Note: every value here is a machine-learned estimate of the named method's result; none was calculated or measured. Some random noise has been added.

For substitutional selenium at the interface of Ge(100) with an overlayer of Eu (remark: an idealized interface), ML-predicted r2SCAN gives the segregation energy (dopant energy at the best interface site minus that inside the semiconductor) as -3.99 eV.
As for the hydrogen interstitial at the VSi₂/SiGe(100) interface (remark: an idealized interface), the dopant segregation energy (positive if the dopant prefers the semiconductor interior to every interface site) with ML-predicted r2SCAN comes out at -1.8 eV.
In this work, the solute segregation energy (energy with the dopant at its preferred interface site less that with it in the semiconductor) for the Te_Si substitutional defect at the interface of TaV₂ on Si(110) (remark: an idealized interface) at the ML-predicted r2SCAN level is -1.97 eV.
The ML-predicted r2SCAN number for the interfacial dopant segregation energy of the N_Si substitutional defect located at the SiGe₃(001)/a-SiO₂ boundary (remark: an idealized interface; a learned potential made the glass) is -1.1 eV.
The entry for the Cu_i defect at the buried interface of NiGe (MnP type)-covered Si(111) (remark: an idealized interface) records the ML-predicted r2SCAN interfacial dopant segregation energy as about -1.4 eV.
Question: For the a-Hf₂La₂O₇/Si(100) interface with magnesium on the Si sublattice (remark: an idealized interface; a learned potential made the glass), what is the segregation energy (minimum dopant energy over interface sites minus its energy within the semiconductor) in ML-predicted r2SCAN? Answer: about -1.94 eV.
In ML-predicted r2SCAN, the segregation energy (minimum dopant energy over interface sites minus its energy within the semiconductor) associated with one nitrogen atom in an interstitial position at the interface between HfGe₂ (C49) and Ge(100) (remark: an idealized interface) is about -2.7 eV.
Turning to substitutional gallium on the Ge site at the interface of Y₅Si₃ (Mn5Si3 type) on Ge(100) (remark: an idealized interface), the ML-predicted r2SCAN dopant segregation energy amounts to -1.14 eV.
Applied to the indium-on-Si substitution at the plane of contact between YS and Si(111) (remark: an idealized interface), ML-predicted r2SCAN gives the dopant segregation energy (positive if the dopant prefers the semiconductor interior to every interface site) as -0.5 eV.
ML-predicted r2SCAN puts the energy of segregation (dopant at the optimal interface site minus dopant in the semiconductor) for the B_Si substitutional defect where Bi meets Si(100) (remark: an idealized interface) at about -0.5 eV.
According to ML-predicted r2SCAN, the interfacial segregation energy for the Mn_i defect at the plane of contact between Cu₃Se₂ and Si(110) (remark: an idealized interface) equals about -1.2 eV.
Within the ML-predicted r2SCAN approximation, the interface segregation energy (lowest-energy interface site minus semiconductor bulk site) for a single zinc interstitial at the interface of Er (hcp) on Si(100) (remark: an idealized interface) takes the value -3.1 eV.
Our ML-predicted r2SCAN estimate of the dopant segregation energy (best interface site relative to the semiconductor interior, negative if the interface is preferred) for bismuth on the Si sublattice at an interface site in the Nb₃Sn/Si(110) stack (remark: an idealized interface) is -1.25 eV.
For the bulk-to-interface transfer energy (dopant energy at the best interface site minus that in the semiconductor) of a single molybdenum interstitial at the junction of Ni₂In and Ge(110) (remark: an idealized interface), ML-predicted r2SCAN yields -2.4 eV.
Using ML-predicted r2SCAN, we find that the bulk-to-interface segregation energy for the boron-on-Si substitution at the Si(100) face beneath a layer of TaPt₂ (remark: an idealized interface) is -0.42 eV.
